Surrogate-model predictions

surrogate r2SCAN+rVV10 predicts that I4/mcm TiSb2(101) on Cmcm TaB(111) has a separation work of 2.9 J/m2.
surrogate r2SCAN+rVV10 gives Pm-3n Nb3Ge(111) on Fm-3m RbI(100) (remark: this method failed a lab check: work of separation) a separation work of 0.5 J/m2.
surrogate r2SCAN+rVV10 predicts that an YbIn(111) [Pm-3m]/C(0001) [P63/mmc] junction has a separation work of 0.8 J/m2.
surrogate r2SCAN+rVV10 predicts that a ThN(111) [Fm-3m]/Al6Ge5(10-11) [R-3c] junction (remark: this method failed a lab check: work of separation) has a separation work of 2.9 J/m2.
surrogate r2SCAN+rVV10 gives a Ru(10-10) [P63/mmc]/V(100) [Im-3m] junction a separation work of 5.7 J/m2.
surrogate r2SCAN+rVV10 gives a TaB(001) [Cmcm]/GdVO4(100) [I41/amd] junction (remark: this method failed a lab check: work of separation) a separation work of 1.8 J/m2.
surrogate r2SCAN+rVV10 predicts that an Y2Ti2O7(110) [Fd-3m]/Sr2Ta2O7(010) [Cmcm] junction has a separation work of 1 J/m2.
surrogate r2SCAN+rVV10 gives a Co(110) [Fm-3m]/W(100) [Im-3m] junction a separation work of 4.6 J/m2.
surrogate r2SCAN+rVV10 gives a ZrB12(100) [Fm-3m]/Rh2O3(100) [Pbcn] junction (remark: this method failed a lab check: work of separation) a separation work of 3.9 J/m2.
surrogate r2SCAN+rVV10 gives a Sc2C(01-11) [P-3m1]/Ag(100) [Fm-3m] junction a separation work of 1.9 J/m2.
surrogate r2SCAN+rVV10 gives an YF3(101) [Pnma]/CaMg2As2(10-11) [P-3m1] junction a separation work of 0.6 J/m2.
surrogate r2SCAN+rVV10 predicts that a CoB(001) [Pnma]/Nd2O2S(0001) [P-3m1] junction (remark: this method failed a lab check: work of separation) has a separation work of 1.5 J/m2.
surrogate r2SCAN+rVV10 predicts that the Na(110)/Si2N2O(010) interface (remark: this method failed its lab check) has an ideal work of separation (W_sep) of 1.4 J/m2.
surrogate r2SCAN+rVV10 predicts that a TiAlN2(001) [P4/mmm] [rock salt (100)]/Ti2O3(11-20) [R-3c] junction has a separation work of 2.7 J/m2.
surrogate r2SCAN+rVV10 gives a Ni3Ge(100) [Pm-3m]/Cu3VS4(100) [P-43m] junction (remark: this method failed a lab check: work of separation) a separation work of 2.4 J/m2.
surrogate r2SCAN+rVV10 gives a Ta6S(10-1) [C2/c]/Ti5Si3(10-10) [P63/mcm] junction a separation work of 4.3 J/m2.